Formula; Space group; System; Theory; Remark; Estimated band gap at the surface [eV]
OP2; Pa-3; (111) surface; ML-r²SCAN; -; 1.08
leiteite ZnAs2O4 (0 0 1) surface; -; -; ML-r²SCAN+rVV10; -; 3.98
K2Sc2NpSe6; C2/m; (11-1) surface; ML-r²SCAN+rVV10; -; 1.19
Sr3AlP3 (0 0 1) surface; Pnma; -; ML-r²SCAN+rVV10; -; 1.07
Ca5Ta4O15 (0001) surface; P-3m1; -; ML-r²SCAN; -; 3.62
Na16BrCl7O4; P1; (1-10) surface; ML-r²SCAN; -; 2.27
Sm3OsO7 (1 0 1) surface; Cmcm; -; ML-r²SCAN; 4f levels left out; 0.46
LuNbO4 (0 0 1) surface; I41/a; -; ML-r²SCAN; -; 4.13